According to ML-r²SCAN, Fe₃Ir₄ (space group R3̄m, #166) has a lowest principal unscreened plasma frequency of 3.09 eV. According to ML-r²SCAN, LiSc₃Cu₂Au₂ (space group P3m1, #156) has a lowest principal unscreened plasma frequency of 2.77 eV. According to ML-r²SCAN, PZrPt₄ (space group P3₁21, #152) has a lowest principal unscreened plasma frequency of 2.56 eV. According to ML-r²SCAN, Ca₂HfNi₉ (space group R3̄m, #166) has a lowest principal unscreened plasma frequency of 2.67 eV. At the ML-r²SCAN level, Ba₂Pt₄SnTe₃ (space group P4̄m2, #115) shows a lowest principal unscreened plasma frequency of 2.24 eV. At the ML-r²SCAN level, LaPt2Si2 (space group P4/nmm) shows a lowest principal unscreened plasma frequency of 2.61 eV. According to ML-r²SCAN, La₂Ni₃PdSb₄ (space group P4̄m2, #115) has a lowest principal unscreened plasma frequency of 2.91 eV. At the ML-r²SCAN level, Pd₂RuAu₃In₃ (space group P6̄2m, #189) shows a lowest principal unscreened plasma frequency of 4.11 eV. At the ML-r²SCAN level, Rh5CoGa2 (space group Pbam) shows a lowest principal unscreened plasma frequency of 2.78 eV. At the ML-r²SCAN level, SnMg₃Pd₄ (space group P4/mmm, #123) shows a lowest principal unscreened plasma frequency of 6.19 eV. At the ML-r²SCAN level, SrCaLa (space group Cmcm, #63) shows a lowest principal unscreened plasma frequency of 1.72 eV. According to ML-r²SCAN, Y₂Pd₃W (space group R3̄m, #166) has a lowest principal unscreened plasma frequency of 3.29 eV. At the ML-r²SCAN level, AuAs₂ (space group C2/c, #15) shows a lowest principal unscreened plasma frequency of 3.19 eV. According to ML-r²SCAN+rVV10, MgZnHg₈Te₅S₅ (space group P3m1, #156) has a lowest principal unscreened plasma frequency of 0.57 eV. At the ML-r²SCAN level, CoRu₄InGa₂ (space group P4/mmm, #123) shows a lowest principal unscreened plasma frequency of 3.91 eV. According to ML-r²SCAN, SrTi₃₅NbGa₃Pt (space group Cm, #8) has a lowest principal unscreened plasma frequency of 1.31 eV.